ML estimates for real and hypothetical materials.

Task: estimate the ML-r2SCAN result for hexagonal Sm₂NiP₂ (P6₃/mmc).
Answer: ρλ 32 ×10⁻¹⁶ Ω m²

Task: estimate the ML-r2SCAN result for tetragonal LaNbFe (P4/nmm).
Answer: ρλ 12 ×10⁻¹⁶ Ω m²

Task: estimate the ML-r²SCAN+rVV10 result for monoclinic NiPt₃Te₈ (C2/m).
Answer: ρλ 22 ×10⁻¹⁶ Ω m²

Q: What does ML-r2SCAN give for Sr2Y3AlGe4 (Pm)?
A: The ρλ is 55 ×10⁻¹⁶ Ω m².

Q: What does ML-r2SCAN give for tetragonal Cu₄CoAu₃ (P4/mmm)?
A: The ρλ is 12 ×10⁻¹⁶ Ω m².

Q: What does ML-r2SCAN give for monoclinic Mg₂AgPd (P2₁/m)?
A: The ρλ is 11 ×10⁻¹⁶ Ω m².

Q: What does ML-r2SCAN give for Pt6TiGe (P4/mmm)?
A: The ρλ is 33 ×10⁻¹⁶ Ω m².

Task: estimate the ML-r2SCAN result for orthorhombic Ni₂CuTe (Imma).
Answer: ρλ 12 ×10⁻¹⁶ Ω m²

Q: What does ML-r2SCAN give for orthorhombic Rh₃IrGe₂ (Pmc2₁)?
A: The ρλ is 19 ×10⁻¹⁶ Ω m².

Q: What does ML-r²SCAN+rVV10 give for Ti5Sb2 (C2/c)?
A: The ρλ is 37 ×10⁻¹⁶ Ω m².

Task: estimate the ML-r2SCAN result for hexagonal La₅BSn₃ (P6₃/mcm).
Answer: ρλ 41 ×10⁻¹⁶ Ω m²

Q: What does ML-r2SCAN give for trigonal Sc₅PdIn₂ (P-3)?
A: The ρλ is 33 ×10⁻¹⁶ Ω m².

Task: estimate the ML-r2SCAN result for monoclinic BiSc₄S₂Se (P2/m).
Answer: ρλ 21 ×10⁻¹⁶ Ω m²

Task: estimate the ML-r2SCAN result for tetragonal La₄YMgInCu (P4mm).
Answer: ρλ 23 ×10⁻¹⁶ Ω m²

Task: estimate the ML-r2SCAN result for orthorhombic Ba₂AgSc₅ (Cmcm).
Answer: ρλ 40 ×10⁻¹⁶ Ω m²

Q: What does ML-r2SCAN give for trigonal Ca₂Y₇Al₂ (P3m1)?
A: The ρλ is 58 ×10⁻¹⁶ Ω m².

Q: What does ML-r2SCAN give for TaNbW2C2 (P3m1)?
A: The ρλ is 18 ×10⁻¹⁶ Ω m².

Q: What does ML-r2SCAN give for hexagonal HfOsGe (P-62m)?
A: The ρλ is 16 ×10⁻¹⁶ Ω m².

Q: What does ML-r2SCAN give for orthorhombic In₃AgAl₂ (Pnma)?
A: The ρλ is 15 ×10⁻¹⁶ Ω m².

Task: estimate the ML-r2SCAN result for tetragonal Ag₆AuZn (I4/mmm).
Answer: ρλ 10 ×10⁻¹⁶ Ω m²

Task: estimate the ML-r2SCAN result for orthorhombic YPtCo (Pnma).
Answer: ρλ 26 ×10⁻¹⁶ Ω m²

Q: What does ML-r2SCAN give for cubic Fe₃Ni (Pm-3n)?
A: The ρλ is 10 ×10⁻¹⁶ Ω m².

Task: estimate the ML-r2SCAN result for V2Fe3Gd4 (C2/m).
Answer: ρλ 25 ×10⁻¹⁶ Ω m²

Q: What does ML-r2SCAN give for Hf2Ga3 (P4/m)?
A: The ρλ is 18 ×10⁻¹⁶ Ω m².